compound, space group, functional, result
hexagonal Zn3CaTiWO9, P6_3mc, ML-hybrid DFT (HSE06), ε∞ 4.07
tetragonal Ba3NiON2, P4/mmm, ML-hybrid DFT (HSE06), ε∞ 5.20
triclinic RaCdP2O7, P-1, ML-DFT (r2SCAN), ε∞ 2.90
monoclinic K3MnO(CO3)(O2)2, Cm, ML-DFT (r2SCAN), ε∞ 2.64
MgTiN2, R-3m, ML-DFT (r2SCAN), ε∞ 10.0
KAlGeO4, R3, ML-hybrid DFT (HSE06), ε∞ 2.40
In2MnO5, C2/c, ML-hybrid DFT (HSE06), ε∞ 5.32
orthorhombic Fr3KF4, Cmmm, ML-r2SCANh, ε∞ 2.29
cubic CdSe2, Pa-3, ML-DFT (r2SCAN), ε∞ 8.9
orthorhombic Mg3VSe4, Amm2, "ML-HSE06, on the structure from r2SCAN+U", high-frequency dielectric constant (HSE06) 5.32
monoclinic K2Li2AsPt2S7, C2, ML-DFT (r2SCAN), ε∞ 5.53
triclinic KSrP3O9, P-1, ML-hybrid DFT (HSE06), ε∞ 2.37
Mg24TiSi7Cl14O32F2, Cc, "ML-HSE06, on the structure from r2SCAN+rVV10", high-frequency dielectric constant (HSE06) 2.62
monoclinic Li2SrSiS4, P2_1/c, ML-DFT (r2SCAN), r2SCAN-calculated ε_inf 4.17
triclinic AgSiAsO4, P-1, ML-hybrid DFT (HSE06), ε∞ 3.16
Ti3O5, C2/m, "ML-HSE06, on the structure from r2SCAN+U", ε∞ 5.87
trigonal TlAl11As12, P3m1, ML-DFT (r2SCAN), r2SCAN-calculated ε_inf 8.9
tetragonal Ca5Cu2O8, I4/mmm, ML-hybrid DFT (HSE06), ε∞ 4.25
orthorhombic Ag2CdSiSe4, Pmn2_1, "ML-HSE06, on the structure from r2SCAN", high-frequency dielectric constant (HSE06) 6.28
rhombohedral Cu2BeSiSe2Te2, R3m, ML-hybrid DFT (HSE06), ε∞ 7.97
triclinic Cs3K3Be2Al4Te11, P-1, ML-hybrid DFT (HSE06), ε∞ 4.76
trigonal Fr2O, P-3m1, ML-DFT (r2SCAN), ε∞ 4.24
orthorhombic RbGaSiO4, Pna2_1, ML-DFT (r2SCAN), r2SCAN-calculated ε_inf 2.52
trigonal Lu3Sc3Al10O24, P3m1, "ML-HSE06, on the structure from r2SCANh", high-frequency dielectric constant (HSE06) 3.36